Task: estimate the ML-hybrid DFT (HSE06) result for an O self-interstitial (O<sub>i</sub>) in AgZrVO<sub>5</sub> [C2/c, No. 15] (remark: further charges may be stable).
Answer: (+1/0) charge transition level above the VBM 0.85 eV

Q: What does ML-r²SCAN with HSE06 band edges give for As incorporated on the P sublattice (As<sub>P</sub>) in SrGe<sub>2</sub>P<sub>2</sub> [P4<sub>2</sub>mc, No. 105] (in the growth that favours it most) (remark: further charges may be stable)?
A: The defect formation energy at mid-gap is 0.07 eV.

Q: What does ML-r²SCAN with HSE06 band edges give for N incorporated on the O sublattice (N<sub>O</sub>) in Sr<sub>2</sub>Zr<sub>3</sub>O<sub>8</sub> [C2/m, No. 12] (remark: further charges may be stable)?
A: The (+1/0) charge transition level above the VBM is 1.55 eV.

Task: estimate the ML-DFT (r2SCAN) result for the (001) surface of HgGeSe3 [Pnma].
Answer: surface energy 0.10 J/m²